Estimated by a model fitted to DFT

## aluminum phosphide (110) [F4̄3m] on a Na₂HgO₂ (110) [I4/mmm] substrate
estimated r2SCAN+rVV10 results
interfacial work of separation: 0.74 J/m2